None of the values below was calculated or measured; each is a machine-learned estimate of what the named method would yield. Some random noise has been added.

The binding energy (positive if they attract) (between neutral defects) that ML-predicted hybrid DFT (HSE06) assigns to N_i-Y_W in 2H-tungsten disulfide (P6_3/mmc, no. 194) is 0.85 eV.
The Eb (neutral pair from neutral constituents, positive means attraction) that ML-predicted hybrid DFT (HSE06) assigns to a defect pair of Mo at an interstitial site and a S substitutional on O in monoclinic HfO2 is 0.7 eV.
This section concerns the Cr interstitial adjacent to the vanadium interstitial in A-lanthana, whose E$_{b}$ (neutral pair from neutral constituents, positive = bound) in ML-predicted hybrid DFT (HSE06) is about 2.14 eV.
We report the ML-predicted hybrid DFT (HSE06) pair binding energy for neutral defects (> 0 is attractive) for Na in an interstitial position paired with Pd in an interstitial position (Na_i–Pd_i) in alpha-GaN as 2.0 eV.
The entry for Fe on La's site next to W on La's site in rhombohedral LaAlO3 (R-3c) records the ML-predicted hybrid DFT (HSE06) complex binding energy (positive = bound) for neutral pair from neutral constituents as 1.2 eV.
Method: ML-predicted hybrid DFT (HSE06); property: binding energy (positive if they attract) (between neutral defects); structure: Zr-site Cu adjacent to Zr-site Ag in zircon (ZrSiO₄); value: 0.8 eV.
For Ag(Si)–Se(N) in β-Si3N4, the pairing energy for neutral defects (positive means attraction) expected from ML-predicted hybrid DFT (HSE06) is 6.36 eV.
Q: What is the ML-predicted hybrid DFT (HSE06) binding energy (positive if they attract) (between neutral defects) for the H_i-F_i associate in CuAu-I ordered In0.5Ga0.5As (an ordered alloy)? A: 1.64 eV.
The ML-predicted hybrid DFT (HSE06) binding energy E<sub>b</sub> for neutral defects (energy released on pairing) for Mn on N's site next to Ti on N's site in Si2N2O (Cmc21) is 0.4 eV.
Going by ML-predicted hybrid DFT (HSE06), the association energy (energy released on pairing, with all species neutral) for the 1NN complex of one Ni atom in place of a host Te atom with substitutional Sb on the Te site in single-layer MoTe₂ should be about 0.68 eV.
ML-predicted hybrid DFT (HSE06) pairing energy (energy released on pairing) for neutral pair from neutral constituents for a vacancy of O next to interstitial Hf in cubic Sc2O3 (Ia-3): 1.3 eV.
Note that the ML-predicted hybrid DFT (HSE06) binding energy (positive if they attract) (between neutral defects) for the Cl_O–Ti_i center in rutile TiO2 (P4_2/mnm, No. 136) is -0.9 eV.
Estimated binding energy (neutral defects, isolated defects minus complex) for the Ag<sub>i</sub>-Co<sub>i</sub> associate in m-HfO<sub>2</sub> (ML-predicted hybrid DFT (HSE06)): 0.5 eV.
Method: ML-predicted hybrid DFT (HSE06); property: binding energy (positive if they attract) (between neutral defects); structure: Cl on N's site next to Nb on B's site in BN (F-43m); value: -0.3 eV.
Within the ML-predicted hybrid DFT (HSE06) approximation, the E_bind (positive if bound) for neutral pair from neutral constituents for the nitrogen–chlorine complex (N_i–Cl_O) in alpha-aluminium oxide takes the value about 3.4 eV.
The complex binding energy (neutral pair from neutral constituents, positive means attraction) obtained with ML-predicted hybrid DFT (HSE06) for the La_Al–Cu_Al complex in θ-aluminum(III) oxide is 0.6 eV.
